Machine-learning estimates, not calculations

a film of YPt2(110) on cubic gallium nitride (110) was studied in ML-r2SCAN+rVV10 (remark: this method failed a lab check: work of separation), where its work of separation equals 2.61 J/m².
Within ML-r2SCAN+rVV10, a film of Ti3Ge(101) on Ta6S(001) is found to have a work of separation of 4.68 J/m².
a film of titanium disilicide (111) (Fddd) on Hf2Te(001) was studied in ML-r2SCAN+rVV10, where its work of separation equals 1.41 J/m².
titanium aluminide (101) on top of Ti-terminated lead titanate (100) (tetragonal perovskite structure) was studied in ML-r2SCAN+rVV10 (remark: this method failed a lab check: a work of adhesion's change between two substrates), where its work of separation equals 2.16 J/m².
Within ML-r2SCAN+rVV10, a film of Cu2HgSiTe4(001) on tin(IV) fluoride (001) is found to have a work of separation of 0.22 J/m².
Within ML-r2SCAN+rVV10, a film of chromium monoboride (010) on KAs(001) (remark: this method failed a lab check: work of separation) is found to have a work of separation of 0.81 J/m².
Within ML-r2SCAN+rVV10, Sn(100) on Sc-ended ScB2(11−21) (aluminium diboride structure) (remark: this method has passed no lab check, and failed one on pairs that react) is found to have a work of separation of 1.71 J/m².
a film of nickel(110) on LaRh(001) was studied in ML-r2SCAN+rVV10, where its work of separation equals 3.26 J/m².
Within ML-r2SCAN+rVV10, a film of HfIr3(100) on cubic strontium zirconate (100) (remark: this method failed a lab check: work of separation) is found to have a work of separation of 1.94 J/m².
Within ML-r2SCAN+rVV10, a film of LuIr2(111) on terbium monotelluride (100) is found to have a work of separation of 2.28 J/m².
a film of titanium(10-11) on Cu3Al(100) was studied in ML-r2SCAN+rVV10, where its work of separation equals 3.72 J/m².
Within ML-r2SCAN+rVV10, cerium(111) on top of titanium carbide (001) (rock salt structure) (remark: this method has passed no lab check, and failed one on pairs that react) is found to have a work of separation of 2.63 J/m².
Within ML-r2SCAN+rVV10, a film of titanium diboride (10-12) on Ag2BaSnS4(001) (remark: this method failed a lab check: work of separation) is found to have a work of separation of 2.39 J/m².
a film of molybdenum(110) on ErMg(110) was studied in ML-r2SCAN+rVV10, where its work of separation equals 3.3 J/m².
Within ML-r2SCAN+rVV10, a film of HfSiS(001) on CaGeN2(001) (remark: this method failed a lab check: work of separation) is found to have a work of separation of 0.71 J/m².
Within ML-r2SCAN+rVV10, a film of Cu3Al(100) on YCu5(0001) is found to have a work of separation of 3.29 J/m².
Within ML-r2SCAN+rVV10, a film of Ti3InN(111) on silicon carbide (111)B (F-43m) (remark: this method failed a lab check: work of separation) is found to have a work of separation of 4.56 J/m².
a film of HfRu(100) on NaTlO2(10-14) was studied in ML-r2SCAN+rVV10 (remark: this method failed a lab check: work of separation), where its work of separation equals 4.8 J/m².
Within ML-r2SCAN+rVV10, a film of Y2BiO2(001) on manganese selenide (100) (remark: this method failed a lab check: work of separation) is found to have a work of separation of 1.83 J/m².
a film of nickel monoaluminide (111) on hexagonal lanthanum(0001) was studied in ML-r2SCAN+rVV10, where its work of separation equals 3.47 J/m².
Within ML-r2SCAN+rVV10, a film of lanthanum gallate (001) on potassium tantalate (110) is found to have a work of separation of 2.99 J/m².
a film of titanium nickel tin (110) on SrZrN2(10-14) was studied in ML-r2SCAN+rVV10, where its work of separation equals 1.6 J/m².
Within ML-r2SCAN+rVV10, a film of NdZn(111) on sodium arsenide (0001) (remark: this method failed a lab check: work of separation) is found to have a work of separation of 1.31 J/m².
Within ML-r2SCAN+rVV10, F-43m CuCl(110) on Fm-3m NaCl(100) is found to have a work of separation of 0.15 J/m².